ML estimates

Compound & Symmetry & Theory & ε(0) \\
\hline
Y$_{4}$Lu$_{2}$Zn$_{3}$S$_{12}$ & Pa$\bar{3}$ & ML-r2SCAN & 13.9 \\
Ag$_{3}$Mn$_{3}$P$_{2}$Se$_{8}$ & P1 & ML-r2SCANh & 10.4 \\
Li$_{4}$CrF$_{6}$ & P2$_{1}$/c & ML-r2SCAN+U+rVV10 and HSE06 & 7.4 \\
Zn(SbO$_{3}$)F & P2$_{1}$2$_{1}$2$_{1}$ & ML-HSE06 & 10.5 \\
MgHgZn$_{2}$Se$_{4}$ & I$\bar{4}$2m & ML-r2SCAN and r2SCAN+rVV10 & 10.8 \\
Sr10Ca5P24 & C2/m & ML-r2SCAN and r2SCAN+rVV10 & 16.1 \\
LiZrIrPb & F-43m & ML-r2SCAN & 32.4 \\
KLuS$_{2}$ & P6$_{3}$/mmc & ML-r2SCAN and r2SCAN+rVV10 & 10.5 \\
PtZrSe$_{4}$ & P$\bar{1}$ & ML-r2SCAN and r2SCAN+rVV10 & 17.7 \\
pyrochlore Hg$_{2}$Ni$_{2}$OF$_{6}$ & - & ML-r2SCAN+U and HSE06 & 8.5 \\
La$_{3}$Y$_{5}$Cr$_{3}$Ge$_{3}$N$_{16}$ & P6$_{3}$/mmc & ML-r2SCAN & 30.7 \\
Sr2PbO4 & P42/ncm & ML-r2SCAN & 17.0 \\
TeO$_{2}$Br$_{2}$ & Cc & ML-r2SCAN and r2SCAN+rVV10 & 13.5 \\
Tl$_{2}$C$_{2}$O$_{4}$ & Pbam & ML-r2SCAN & 15.1 \\
BaAl$_{4}$Sb$_{2}$O$_{12}$ & I4/m & ML-r2SCAN+U and HSE06 & 11.0 \\
CsTlRe2O8 & Imm2 & ML-r2SCAN+D4 & 7.5 \\
Cs$_{2}$SnO$_{2}$ & P2$_{1}$2$_{1}$2$_{1}$ & ML-r2SCAN & 9.3 \\
Bi2S3 & C2/m & ML-r2SCAN and r2SCAN+rVV10 & 50.5 \\
U$_{2}$MnPb$_{4}$O$_{12}$ & P2$_{1}$ & ML-r2SCANh & 28.6 \\
ZnSr2Te3 & Immm & ML-r2SCAN and r2SCAN+rVV10 & 14.8 \\
SrLaSc$_{3}$O$_{7}$ & Cmm2 & ML-r2SCAN & 25.7 \\
K$_{2}$Li$_{2}$PaSe$_{4}$ & C2/m & ML-r2SCAN and r2SCAN+rVV10 & 9.8 \\
SrZn$_{2}$O$_{2}$ & I4$_{1}$/amd & ML-r2SCAN & 15.4 \\
NdCrO3 & P42mc & ML-r2SCAN+U and HSE06 & 18.6 \\